- ZrNi2Ga/AlGaN2(000-1) Schottky junction: ML-r2SCAN with HSE06 band edges (remark: this method failed a lab check) n-SBH 2.1 eV